These calculated values have been blurred a little, so none is exact

[approximate HSE06] monoclinic HfO2, defect pair of a barium substitutional on hafnium and an indium substitutional on hafnium (remark: the host may rearrange around Ba_Hf–In_Hf(-1)): (-/3-) CTL above the VBM = 2.27 eV
[approximate HSE06] diamond cubic Si in Fd-3m, B on Si's site next to interstitial Si: pairing energy (positive = bound) for (B(Si)-Si(i))^- from B(Si)^- + Si(i)^0 = 0.66 eV
[approximate HSE06] 4H-CSi in P63mc, defect pair of a chlorine substitutional on carbon and a silicon-on-carbon antisite defect: (3+/2+) CTL below the CBM = 1.61 eV
[approximate HSE06] rhombohedral AlLaO3 in R-3c, defect pair of a fluorine substitutional on oxygen and a nitrogen substitutional on oxygen: pairing energy (positive = bound) for (F(O)-N(O))^+ from F(O)^+ + N(O)^0 = 0.78 eV
[approximate HSE06] monoclinic O2Zr, defect pair of a nitrogen substitutional on oxygen and a fluorine interstitial defect (remark: N_O–F_i(+6) can rearrange into a lower defect; the host may rearrange around N_O–F_i(+6); N_O–F_i(+6) may not be converged; N_O–F_i can rearrange into a lower defect; F_i(+1) can rearrange into a lower defect; F_i can rearrange into a lower defect): pairing energy (positive = bound) for (N(O)-F(i))^6+ from N(O)^5+ + F(i)^+ = 1.17 eV
[approximate HSE06] ZrSiO4 in I41/amd, F on O's site next to La on Zr's site (remark: F_O–La_Zr(-2) has rearranged away from the named sites; the host may rearrange around F_O–La_Zr(-2)): (0/2-) CTL above the VBM = 5.34 eV
[approximate HSE06] ZB InP, defect pair of a sulfur substitutional on phosphorus and a sulfur substitutional on phosphorus: pairing energy (positive = bound) for neutral defects = -0.76 eV
[approximate HSE06] 2H-Se2W, defect pair of a molybdenum substitutional on tungsten and a vacancy on the tungsten sublattice: acceptor ionization energy (0/-) = 0.22 eV
[approximate HSE06] HfZrO4 in Pc, Al on Hf's site next to Mg on Hf's site, an ordered alloy: pairing energy (positive = bound) for EF at the CBM = 0.03 eV
[approximate HSE06] wurtzite AlN, defect pair of a calcium substitutional on aluminum and a calcium substitutional on aluminum: pairing energy (positive = bound) for (Ca(Al)-Ca(Al))^+ from Ca(Al)^0 + Ca(Al)^+ = 0.33 eV
[approximate r2SCAN] zinc-blende AsGa in F-43m, interstitial zirconium diffusion, 2+ charge state, unpaired electrons: 2 (remark: The search reached its limit of time before it had tried every likely hop, so a lower path is likelier than usual; If the spin changes on the way, to 0 unpaired electrons, the barrier in r2SCAN could be as low as 1.20 eV; If the spin changes on the way, to 0 unpaired electrons, the barrier in HSE06 could be as low as 1.32 eV): energy barrier for three-dimensional migration = 1.89 eV
[approximate r2SCAN] wurtzite BeO in P63mc, interstitial chromium diffusion, 3+ charge state, unpaired electrons: 3: (0 0 1) in-plane migration barrier = 1.95 eV
[approximate HSE06] wurtzite GaN in P63mc, Cd on Ga's site next to Si on Ga's site: pairing energy (positive = bound) for (Cd(Ga)-Si(Ga))^0 from Cd(Ga)^- + Si(Ga)^+ = 0.38 eV
[approximate HSE06] β-Ga2O3 in C2/m, Hf on Ga's site next to Li on Ga's site: pairing energy (positive = bound) for (Hf(Ga)-Li(Ga))^0 from Hf(Ga)^+ + Li(Ga)^- = 0.5 eV
[approximate HSE06] α-Al2O3, defect pair of a magnesium substitutional on aluminum and a titanium substitutional on aluminum: pairing energy (positive = bound) for (Mg(Al)-Ti(Al))^2- from Mg(Al)^- + Ti(Al)^- = -0.53 eV
[approximate HSE06] quartz (O2Si) in P3221, defect pair of a boron substitutional on silicon and a nitrogen substitutional on oxygen (remark: B_Si–N_O(+3) may not be converged; the host may rearrange around B_Si–N_O(+3)): pairing energy (positive = bound) for EF at the VBM = 3.22 eV
[approximate HSE06] beta-N4Si3, defect pair of a vacancy on the nitrogen sublattice and a hydrogen interstitial defect: pairing energy (positive = bound) for (V(N)-H(i))^2+ from V(N)^+ + H(i)^+ = 0.27 eV
[approximate HSE06] BN in F-43m, Mg on B's site next to a vacancy of B (remark: Mg_B–v_B(0) can rearrange into a lower defect; Mg_B–v_B can rearrange into a lower defect): acceptor ionization energy (0/-) = 1.46 eV
[approximate HSE06] diamond-cubic Ge, defect pair of a substitutional arsenic atom and a substitutional arsenic atom: (+/0) CTL above the VBM = 0.36 eV
[approximate HSE06] rhombohedral FOY in R-3m, interstitial helium diffusion, neutral charge state: (0 0 1) in-plane migration barrier = 2.08 eV
[approximate HSE06] wurtzite ZnO in P63mc, In on Zn's site next to Sn on Zn's site: pairing energy (positive = bound) for (In(Zn)-Sn(Zn))^+ from In(Zn)^+ + Sn(Zn)^+ + e⁻ = -0.23 eV
[approximate HSE06] cubic BAs in F-43m, vacancy of B next to interstitial H: pairing energy (positive = bound) for EF at midgap = 2.68 eV
[approximate r2SCAN] fluorite-type NiSi2 in Fm-3m, indium–vacancy pair moving on the nickel sublattice (remark: In r2SCAN the search met a form with two or more host atoms on other elements' sites, 3.3 eV under the path's top): energy barrier for three-dimensional migration = 3.65 eV
[approximate HSE06] rock-salt MgO, defect pair of an aluminum substitutional on magnesium and a lithium substitutional on magnesium: pairing energy (positive = bound) for (Al(Mg)-Li(Mg))^0 from Al(Mg)^+ + Li(Mg)^- = 0.18 eV
[approximate HSE06] argutite (GeO2), defect pair of an aluminum substitutional on germanium and an antimony substitutional on germanium: pairing energy (positive = bound) for EF at the CBM = 0.72 eV
[approximate HSE06] alpha-CaF2, defect pair of a vacancy on the calcium sublattice and a hydrogen interstitial defect (remark: the host may rearrange around v_Ca(0)): pairing energy (positive = bound) for neutral defects = 6.3 eV
[approximate HSE06] zinc-blende SiGe in F-43m, As on Si's site next to a vacancy of Ge, an ordered alloy (remark: As_Si–v_Ge(0) can rearrange into a lower defect; v_Ge(0) can rearrange into a lower defect): pairing energy (positive = bound) for EF at the VBM = 0.76 eV
[approximate HSE06] GaInO4Zn in P2/m, defect pair of an aluminum substitutional on zinc and a gallium-on-zinc antisite defect, atomically ordered alloy: pairing energy (positive = bound) for neutral defects = -0.08 eV
[approximate HSE06] zinc-blende SeZn in F-43m, sodium–vacancy pair moving on the zinc sublattice, 3- charge state (remark: The guest and the vacancy have formal charges of one sign, so they may repel, and be kept together only by the definition; In r2SCAN a form with the empty site further from the guest, or the host further rearranged, lies up to 0.2 eV below the lowest compact form; The r2SCAN search in 128 sites also met a path whose top is at only about 1.0 eV): energy barrier for three-dimensional migration = 1.25 eV